ML estimates for possibly hypothetical materials (not simulated directly)

Within ML-DFT-r2SCAN, amorphous calcium-zirconium-copper alloy (62 at.% Ca, 28 at.% Zr and 10 at.% Cu) (remark: a learned potential made the glass; the modulus is about 15% above a fully relaxed glass's) is found to have a Young's modulus (Y) of 23 GPa.
Within ML-DFT-r2SCAN, amorphous titanium-bismuth-germanium alloy (72 at.% Ti, 15 at.% Bi and 13 at.% Ge) (remark: a learned potential made the glass; the modulus is about 15% above a fully relaxed glass's) is found to have a Young's modulus (Y) of 94 GPa.
a-Al36.8B6O43.5N13.7 was studied in ML-r²SCAN+rVV10 (remark: a learned potential made the glass), where its Young's modulus (Y) equals 168 GPa.
Within ML-r²SCAN+rVV10, amorphous Sc/W-doped SiO2 (10 cation % Sc and 8 cation % W) (remark: a learned potential made the glass) is found to have a Young's modulus (Y) of 60 GPa.
amorphous Al39Fe29B23Si9 was studied in ML-DFT-r2SCAN (remark: a learned potential made the glass; the modulus is about 15% above a fully relaxed glass's), where its Young's modulus (Y) equals 162 GPa.
Within ML-r²SCAN+rVV10, a-Al19.3P10.8Ca7.1O62.9 (remark: a learned potential made the glass) is found to have a Young's modulus (Y) of 83 GPa.
Within ML-r²SCAN+rVV10, amorphous indium-arsenic-antimony-selenium (10 at.% In, 23 at.% As, 21 at.% Sb and 46 at.% Se) (remark: a learned potential made the glass) is found to have a Young's modulus (Y) of 24 GPa.
Within ML-r²SCAN+rVV10, a-Hf13.6Al11.7La8.4Zr2.9O63.3 (remark: a learned potential made the glass) is found to have a Young's modulus (Y) of 122 GPa.
a-IGTO (Sn:Ga:In = 68:25:7) was studied in ML-r²SCAN+rVV10 (remark: a learned potential made the glass), where its Young's modulus (Y) equals 129 GPa.
amorphous titanium-iron-boron alloy (62 at.% Ti, 12 at.% Fe and 26 at.% B) was studied in ML-DFT-r2SCAN (remark: a learned potential made the glass; the modulus is about 15% above a fully relaxed glass's), where its Young's modulus (Y) equals 146 GPa.
Within ML-r²SCAN+rVV10, amorphous gallium-germanium-arsenic-tellurium (5 at.% Ga, 10 at.% Ge, 26 at.% As and 59 at.% Te) (remark: a learned potential made the glass) is found to have a Young's modulus (Y) of 21 GPa.
Within ML-r²SCAN+rVV10, amorphous Al-doped Nb2O5 (16 cation % Al) (remark: a learned potential made the glass) is found to have a Young's modulus (Y) of 69 GPa.
Within ML-r²SCAN+rVV10, a-Hf13.2Si10Ta6.1Zr2.9O67.7 (remark: a learned potential made the glass) is found to have a Young's modulus (Y) of 99 GPa.
Within ML-r²SCAN+rVV10, a-Si22.6Ge6P2.7B2O66.8 (remark: a learned potential made the glass) is found to have a Young's modulus (Y) of 58 GPa.
Within ML-DFT-r2SCAN, amorphous cobalt-niobium-copper alloy (81 at.% Co, 11 at.% Nb and 8 at.% Cu) (remark: a learned potential made the glass; the modulus is about 15% above a fully relaxed glass's) is found to have a Young's modulus (Y) of 153 GPa.
amorphous Zn67W20Ge8Ag5 oxide was studied in ML-r²SCAN+rVV10 (remark: a learned potential made the glass), where its Young's modulus (Y) equals 69 GPa.